Machine-learning estimates, not calculations

formula  system  theory  E_bind (Fermi energy at mid-gap, isolated defects minus complex) [eV]
AlN  carbon–iron complex (C_N–Feᵢ)  ML-predicted HSE  1.21